ML-r2SCAN+rVV10 with HSE06 band edges predicts that F-43m AlP(110) on I41/a CaZnF4(112) has a valence-band edge of the film above that of the substrate of 4.83 eV.
ML-r2SCAN+rVV10 with HSE06 band edges gives SnS(100) [Pnma]/Si(110) [Fd3̄m] a valence-band edge of the film above that of the substrate of -0.13 eV.
ML-r2SCAN+rVV10 with HSE06 band edges predicts that MgSb₂O₆(100) [P4₂/mnm]/Ca₂V₂O₇(100) [P1̄] has a valence-band edge of the film above that of the substrate of -0.09 eV.
ML-r2SCAN+rVV10 with HSE06 band edges predicts that F-43m AlP(110) on R-3m RbNdS2(10-11) (remark: 4f levels left out) has a valence-band edge of the film above that of the substrate of 0.58 eV.
ML-r2SCAN+rVV10 with HSE06 band edges gives CaMg₂Sb₂(0001) [P3̄m1]/SrCaSi(001) [Pnma] a valence-band edge of the film above that of the substrate of -0.36 eV.
ML-r2SCAN+rVV10 with HSE06 band edges predicts that CaO₂H₂(0001) [P3̄m1]/CaSnO₃(010) [Pnma] has a valence-band edge of the film above that of the substrate of -1.14 eV.
ML-r2SCAN+rVV10 with HSE06 band edges gives Se(101̄0) [P3₁21]/MoS₂(0001) [P6₃/mmc] a valence-band edge of the film above that of the substrate of 0.27 eV.
ML-r2SCAN+rVV10 with HSE06 band edges predicts that P213 RuSi(100) on Fm-3m Xe(100) has a valence-band edge of the film above that of the substrate of 3.78 eV.